Estimates, from a fitted model

For each compound: ML-estimated modulus of compression [GPa]; ML-estimated Debye temperature [K]; ML-estimated thermal conductivity [W/(m K)]
Mg0.02Fe0.98O 153 453 5.9
Ca5SiI4O5 36.2 244 1.65
Cr0.52W0.48 250 451 95
BO3 15.2 350 6.8
RbCuBr3 (#179) 15.3 137 0.66
Fe0.05Nb0.95 (#229) 181 277 32.7
LaFe4Ge12 114 381 3.88
Cu0.78Ni0.22 152 363 178
Fe3Ti4In2 126 359 7.2
DyMgSe4 (#216) 58 255 1.46
CsCu3Cl7 16.4 163 0.84
Ta3Cd7 110 245 21.1
BaLi2Ge2 35.5 286 1.67
Sn4Rh 85 247 16.7
MnNiSe 83 265 2.72
Sr0.85Gd0.15 13.6 137 5.3
Ti3B 135 527 15.9
BaSr3TiN4 71 307 1.56
Na2PNO2 57 513 2.46
Br3C3H7O3S 9.9 197 1.38
KAg3(RhO3)2 93 241 1.51
Pt16Se7 (#217) 164 214 8.6
Ti3Si0.6Ge0.4C2 173 740 32.5
Al0.16Co0.84O2H (#31) 164 640 6.4